(110) orthorhombic MgAsO2N surface (Pna21, orthorhombic) | ML-DFT (r2SCAN) | γ_surf: 0.9 J/m^2
(11-1) monoclinic Y3CSe surface (C2/c, monoclinic) | ML-DFT (r2SCAN) | γ_surf: 0.9 J/m^2
PuAu2Si2 (I4/mmm), (105) surface | ML-DFT (r2SCAN) | γ_surf: 1.1 J/m^2
Tl2SiSe (R32), (01-11) surface | ML-DFT (r2SCAN) | γ_surf: 0.2 J/m^2